| Crystal | Space group | Theory | Sunlight absorbed by an opaque piece [%] |
|---|---|---|---|
| Au1 Mg4 Pt2 | R-3m | ML-DFT (r2SCAN) | 28.8 |
| Al3 Fe1 Rh6 | P2_1/m | ML-DFT (r2SCAN) | 38.3 |
| Ba2LaY6 | P6/mmm | ML-DFT (r2SCAN) | 41.4 |
| Ag1 Au1 Zn1 | P6_3/mmc | ML-DFT (r2SCAN) | 15.7 |
| PtZn5 | Cmmm | ML-DFT (r2SCAN) | 24.1 |
| Ge1 La1 S1 | P4/nmm | ML-DFT (r2SCAN) | 49.0 |
| Ba3Ca2AsPt9 | P-1 | ML-DFT (r2SCAN) | 48.5 |
| Au3 Ir2 La6 Pb2 Pt12 Sn11 | P-4m2 | ML-DFT (r2SCAN) | 42.6 |
| Sc2ZrCo2 | Immm | ML-DFT (r2SCAN) | 40.4 |
| Fe1 Ni3 P1 V2 W5 | I-4m2 | ML-DFT (r2SCAN) | 37.8 |
| Mg5 Mn1 Pt6 | Cmmm | ML-DFT (r2SCAN) | 34.2 |
| Ga11 Mg3 | Immm | ML-DFT (r2SCAN) | 19.3 |
| Li1 Mo1 Pt2 | Cmmm | ML-DFT (r2SCAN) | 34.4 |
| Co4SnGe | Cmcm | ML-DFT (r2SCAN) | 40.2 |
| C1 Ca4 N1 | P2/m | ML-r²SCAN+rVV10 | 65.9 |
| Al5 In5 Sr2 Y3 | P-43m | ML-DFT (r2SCAN) | 40.0 |
| C2 Ga1 Sr1 | P6_3/mmc | ML-DFT (r2SCAN) | 55.0 |
| As1 P3 Sn5 Te1 | I4/mmm | ML-DFT (r2SCAN) | 29.5 |
| La1 Mg8 Nb2 Os10 Sr8 | P4/mmm | ML-DFT (r2SCAN) | 46.5 |
| Ga1 Mg1 Pt1 Sc1 | F-43m | ML-DFT (r2SCAN) | 38.1 |
| Th6RhAs2 | P-62m | ML-DFT (r2SCAN) | 34.1 |
| Co2 Ni1 Y1 | R-3m | ML-DFT (r2SCAN) | 38.6 |
| Al2 Pt1 Zn2 | P4/mbm | ML-DFT (r2SCAN) | 34.3 |
| Zr2Ta2MnRu6W3 | P63/mmc | ML-DFT (r2SCAN) | 38.5 |